# Output of a DFT surrogate for materials that may not exist (not calculations)

## tetragonal Rb2VBr4F2 (space group I4/mmm, #139)
ML-r2SCAN+U+rVV10 results
splitting between the top valence band and the next same-spin band: 0.214 eV

## orthorhombic SrMn2F6 (space group Pbcn, #60)
ML-r2SCAN+U+rVV10 results
splitting between the top valence band and the next same-spin band: 0.005 eV

## triclinic FeCoCl6 (space group P-1, #2)
ML-r2SCAN+U results
splitting between the top valence band and the next same-spin band: 0.029 eV

## tetragonal Sr2MgNpN4 (space group I4/mmm, #139)
ML-DFT-r2SCAN results
splitting between the top valence band and the next same-spin band: 0.172 eV

## KEu(TiS3)2 (space group Pmc21)
ML-DFT-r2SCAN results
splitting between the top valence band and the next same-spin band: 0.007 eV

## Cs2PbMnBr6 (space group P-3m1)
ML-r2SCAN+U+rVV10 results
splitting between the top valence band and the next same-spin band: 0.073 eV

## Cs2Co3O6 (space group C2)
ML-r2SCAN+U results
splitting between the top valence band and the next same-spin band: 0.048 eV

## triclinic Ca2MnCoW2Br16 (space group P-1, #2)
ML-r2SCAN+U+rVV10 results
splitting between the top valence band and the next same-spin band: 0.044 eV

## SrPr2NiO5 (space group Immm)
ML-r2SCAN+U results
splitting between the top valence band and the next same-spin band: 0.316 eV

## monoclinic Li4CrNbO6 (space group C2, #5)
ML-r2SCAN+U results
splitting between the top valence band and the next same-spin band: 0.031 eV

## RaCa3Cu8(GaO3)8 (space group P222)
ML-DFT-r2SCAN results
splitting between the top valence band and the next same-spin band: 0.002 eV

## rhombohedral GaCrO3 (space group R32, #155)
ML-r2SCAN+U results
splitting between the top valence band and the next same-spin band: 0.010 eV

## monoclinic Ca2GdRuSe6 (space group Pc, #7)
ML-DFT-r2SCAN results
splitting between the top valence band and the next same-spin band: 0.009 eV

## monoclinic Rb2Ag2PuSe4 (space group C2/m, #12)
ML-r2SCAN+rVV10 results
splitting between the top valence band and the next same-spin band: 0.195 eV

## triclinic Na3Np2NbAs6 (space group P-1, #2)
ML-DFT-r2SCAN results
splitting between the top valence band and the next same-spin band: 0.045 eV

## rhombohedral DyCr3(BO3)4 (space group R-3m, #166)
ML-r2SCAN+U results
splitting between the top valence band and the next same-spin band: 0.076 eV

## orthorhombic NiCdGeO4 (space group Imma, #74)
ML-DFT-r2SCAN results
splitting between the top valence band and the next same-spin band: 0.084 eV

## Na3V2NiF12 (space group Imma)
ML-r2SCAN+U results
splitting between the top valence band and the next same-spin band: 0.010 eV

## monoclinic Rb3Li2CrMoBr12 (space group P2_1/m, #11)
ML-r2SCAN+U+rVV10 results
splitting between the top valence band and the next same-spin band: 0.012 eV

## GdCuW2O8 (space group P-1)
ML-DFT-r2SCAN results
splitting between the top valence band and the next same-spin band: 0.234 eV

## Cs2Cu2PaSe4 (space group C2/m)
ML-DFT-r2SCAN results
splitting between the top valence band and the next same-spin band: 0.654 eV

## Cu4OF6 (space group P-1)
ML-r2SCAN+U results
splitting between the top valence band and the next same-spin band: 0.010 eV

## monoclinic Ra2ScRuO6 (space group P2_1/c, #14)
ML-DFT-r2SCAN results
splitting between the top valence band and the next same-spin band: 0.123 eV

## triclinic CuPb2VO6 (space group P1, #1)
ML-r2SCAN+U results
splitting between the top valence band and the next same-spin band: 0.219 eV